ML-DFT (r2SCAN) gives the (021) Co4 Hf1 Si2 surface (Pnnm, No. 58) a γ_surf of 2.40 J m⁻².